Al2AsP in P-4m2, interstitial H | an ML model of the study of a defect (r²SCAN, against HSE06's band edges) (remark: further charges may be stable) | mid-gap defect formation energy in the most favourable chemical-potential limit: 1.87 eV